Output of a DFT surrogate (not calculations):

Calculations on the (10-1) facet of MgVF6 (magnesium vanadium fluoride) [C2/m] (from the bulk band edges) with ML-r²SCAN+U yield a CBM depth below vacuum of 6.70 eV. With ML-DFT (r2SCAN), we obtain for the (10-11) surface of SrBi2O6 [P-31m] (from the bulk band edges) a CBM depth below vacuum of 5.88 eV. Calculations on the (110) facet of MgHg2CaS4 (magnesium mercury calcium sulfide) [I-42m] (from the bulk band edges) with ML-r²SCAN+rVV10 yield a CBM depth below vacuum of 4.59 eV. With ML-r²SCAN+U, we obtain for the (211) facet of SrFe3Ti4O12 (strontium iron titanium oxide) [Im-3] (from the bulk band edges) a CBM depth below vacuum of 3.83 eV. Calculations on the (110) surface of Zn3Fe2O7 [Cmc21] (from the bulk band edges) with ML-hybrid DFT (HSE06) yield a CBM depth below vacuum of 5.60 eV. Calculations on the (0001) facet of Na7VO6 (sodium vanadium oxide) [R3] (from the bulk band edges) with ML-hybrid DFT (HSE06) yield a CBM depth below vacuum of 0.38 eV. Calculations on the (201) surface of Ca2SnB2O7 [P-421m] (from the bulk band edges) with ML-DFT (r2SCAN) yield a CBM depth below vacuum of 2.13 eV. With ML-DFT (r2SCAN), we obtain for the (001) facet of HgCuO2 (mercury copper oxide) [Cm] (from the bulk band edges) a CBM depth below vacuum of 4.66 eV. With ML-hybrid DFT (HSE06), we obtain for the (001) surface of ZnSnSb2 [I-42d] (from the bulk band edges) a CBM depth below vacuum of 4.19 eV. With ML-r²SCAN+rVV10, we obtain for the (22-1) facet of Rb2HgSnSe4 (rubidium mercury tin selenide) [I-42m] (from the bulk band edges) a CBM depth below vacuum of 3.50 eV. With ML-DFT (r2SCAN), we obtain for the (100) surface of KGaGeS4 [P21] (from the bulk band edges) a CBM depth below vacuum of 3.02 eV. Calculations on the (31-1) facet of ZnAl4O7 (zinc aluminum oxide) [C2/c] (from the bulk band edges) with ML-r²SCAN+U yield a CBM depth below vacuum of 3.17 eV. With ML-hybrid DFT (HSE06), we obtain for the (010) facet of MgCa2O3 (magnesium calcium oxide) [Cc] (from the bulk band edges) a CBM depth below vacuum of -0.06 eV. Calculations on the (100) surface of InVAsO6 [P42nm] (from the bulk band edges) with ML-r²SCAN+U yield a CBM depth below vacuum of 5.97 eV. With ML-hybrid DFT (HSE06), we obtain for the AgCu4(AsO4)3 (110) surface [C2/c] (from the bulk band edges) a CBM depth below vacuum of 5.00 eV. With ML-DFT (r2SCAN), we obtain for the (110) facet of YN (yttrium nitride) [Fm-3m] (from the bulk band edges) a CBM depth below vacuum of 2.70 eV.